These calculated values have been blurred a little, so none is exact.

The approximate HSE06+SOC conduction band discontinuity ΔEc (positive if higher in In0.75Al0.25As) for the InGaAs (In content 37.5%)–InAlAs (In content 75%) heterointerface, pseudomorphic on InP(001) is about 0.03 eV.
Q: What is the approximate HSE06+SOC conduction band discontinuity ΔEc (positive if higher in In0.125Al0.875As0.8125Sb0.1875) for the In0.5Al0.0625Ga0.4375As0.8125Sb0.1875–In0.125Al0.875As0.8125Sb0.1875 heterointerface, pseudomorphic on InP(001)? A: about 0.8 eV.
As for the InGaN (In content 12.5%)–AlGaN (Al content 50%) heterointerface, pseudomorphic on GaN(0001), the conduction band discontinuity ΔEc (positive if higher in Al0.5Ga0.5N) with approximate HSE06+SOC comes out at about 0.6 eV.
According to approximate dielectric-dependent hybrid+SOC, the conduction band discontinuity ΔEc (positive if higher in Ba0.5Pb0.5TiO3) for the K0.5Na0.5Ta0.75Nb0.25O3–Ba0.5Pb0.5TiO3 heterointerface, pseudomorphic on SrTiO3(001) (remark: this method failed a lab check: barrier for electrons) equals about -0.14 eV.
Q: What is the approximate HSE06+SOC conduction band discontinuity ΔEc (positive if higher in In0.8125Al0.125Ga0.0625P) for InP/In0.8125Al0.125Ga0.0625P on InP(001)? A: about 0.1 eV.
In the approximate dielectric-dependent hybrid+SOC description of the K0.5Na0.5Ta0.75Sb0.25O3–Sr0.5Pb0.5Hf0.5Ge0.5O3 heterointerface, pseudomorphic on NdGaO3(001) (remark: this method failed a lab check: barrier for electrons), the conduction band discontinuity ΔEc (positive if higher in Sr0.5Pb0.5Hf0.5Ge0.5O3) is about 0.99 eV.
The entry for the CdSeTe (Te content 93.75%)–CdMgTe (Cd content 56.25%) heterointerface, pseudomorphic on CdTe(001) records the approximate HSE06+SOC conduction band discontinuity ΔEc (positive if higher in Cd0.5625Mg0.4375Te) as about 0.3 eV.
Note on the InGaP (In content 31.25%)–AlGaP (Al content 6.25%) heterointerface, pseudomorphic on Al0.3125Ga0.6875P(001): conduction band discontinuity ΔEc (positive if higher in Al0.0625Ga0.9375P) with approximate HSE06+SOC is about -0.04 eV.
